Machine-learning estimates, not calculations

Crystal & Method & Remark & Ideal work of separation [J m-2] \\
\hline
monoclinic lanthanum niobate (010) covered by hexagonal AuSn(10$\bar{1}$1) & surrogate r2SCAN+rVV10 & this method failed a lab check: work of separation & 0.54 \\
Pm-3m YPt3(110) on Fm-3m TiN(100) & surrogate r2SCAN+rVV10 & - & 2.73 \\
andalusite-type Al$_2$SiO$_5$(101)–vanadium(110) interface & surrogate r2SCAN+rVV10 & this method failed a lab check: a work of adhesion's change between two substrates & 1.83 \\
cubic Mo$_3$Al$_2$C(100) covered by cubic Cu$_{15}$Si$_4$(100) & surrogate r2SCAN+rVV10 & - & 3.65 \\
β-YF3-type yttrium fluoride (111)–potassium(110) interface & surrogate r2SCAN+rVV10 & this method failed a lab check: a work of adhesion's change between two substrates & 0.51 \\
cubic potassium hexachloropalladate(IV) (100) covered by cubic yttrium platinum antimonide (100) & surrogate r2SCAN+rVV10 & - & 0.67 \\
tetragonal zinc indium telluride (100) covered by tungsten(100) (Im$\bar{3}$m) & surrogate r2SCAN+rVV10 & this method failed a lab check: work of separation & 2.06 \\
rhombohedral praseodymium aluminate (10$\bar{1}$4) covered by orthorhombic dicalcium aluminate (010) & surrogate r2SCAN+rVV10 & - & 2.69 \\
orthorhombic InGaN$_2$(100) [wurtzite (11-20)] covered by cubic tantalum(110) & surrogate r2SCAN+rVV10 & this method failed a lab check: work of separation & 3.54 \\
P-4m2 Si3Ge(110) [diamond structure (100)] on F-43m ScNiSb(110) & surrogate r2SCAN+rVV10 & - & 1.85 \\
cubic PtSn$_2$(111) covered by cubic hafnium dodecaboride (111) & surrogate r2SCAN+rVV10 & - & 1.72 \\
tetragonal copper dialuminide (211) covered by rhombohedral HgIn(01$\bar{1}$2) & surrogate r2SCAN+rVV10 & - & 1.5 \\
orthorhombic ZrPtGe(001) covered by orthorhombic Pd$_2$B(010) & surrogate r2SCAN+rVV10 & - & 2.9 \\
hexagonal beryllium oxide (0001)B covered by monoclinic zinc metasilicate (100) & surrogate r2SCAN+rVV10 & - & 2.09 \\
hexagonal tungsten carbide (11$\bar{2}$0) covered by cubic YZn(111) & surrogate r2SCAN+rVV10 & - & 3.33 \\
C2/m Ni3Sn4(001) on R-3m MoB2(10-11) & surrogate r2SCAN+rVV10 & - & 3.3 \\
I41/amd Mo2N(001) on F-43m NbRuSb(110) & surrogate r2SCAN+rVV10 & this method failed a lab check: work of separation & 3.01 \\
tetragonal zirconia(001) covered by hexagonal AlTi$_4$N$_3$(0001) & surrogate r2SCAN+rVV10 & this method failed a lab check: work of separation & 3.02 \\
rock salt-type sodium fluoride (110)–silver(001) interface & surrogate r2SCAN+rVV10 & this method failed a lab check: a work of adhesion's change between two substrates & 0.49 \\
Pnnm Pd2B(101) on R-3c Fe2O3(0001) & surrogate r2SCAN+rVV10 & this method failed a lab check: work of separation & 1.41 \\
tetragonal NbIr(101) covered by hexagonal Ta$_2$GaC(0001) & surrogate r2SCAN+rVV10 & - & 5.18 \\
orthorhombic calcium stannate (100) covered by cubic cobalt monosilicide (110) & surrogate r2SCAN+rVV10 & this method failed a lab check: work of separation & 1.91 \\
orthorhombic Zr$_3$AlN(010) covered by hexagonal hafnium(0001) & surrogate r2SCAN+rVV10 & - & 3.59 \\
I4/mcm Mo5Si3(100) on Pbca HfO2(001) & surrogate r2SCAN+rVV10 & this method failed a lab check: work of separation & 2.04 \\
P6_3/mmc Sm(0001) on top of P2_1/c PrCuS2(001) & surrogate r2SCAN+rVV10 & this method failed a lab check: work of separation & 2.27 \\
ζ-Fe2N-type ditungsten carbide (101)–lanthanum(111) interface & surrogate r2SCAN+rVV10 & this method has passed no lab check, and failed one on pairs that react & 3.24 \\
hexagonal molybdenum disulfide (0001) covered by cubic SrMg(110) & surrogate r2SCAN+rVV10 & this method failed a lab check: work of separation & 0.99 \\
tetragonal Ti$_5$Se$_4$(100) covered by cubic Co$_2$FeAl(110) & surrogate r2SCAN+rVV10 & - & 1.81 \\
monoclinic tantalum triselenide (001) covered by cubic copper(100) & surrogate r2SCAN+rVV10 & - & 1.46 \\
tetragonal Si$_3$Ge(112) [diamond structure (110)] covered by cubic platinum(110) & surrogate r2SCAN+rVV10 & this method failed a lab check: work of separation & 4.84 \\
hexagonal lead iodide (0001) [4H polytype] covered by tetragonal TaNi$_2$(110) & surrogate r2SCAN+rVV10 & this method failed a lab check: work of separation & 0.7 \\
cubic TmIn$_3$(110) covered by cubic LaPt$_2$(110) & surrogate r2SCAN+rVV10 & - & 2.64 \\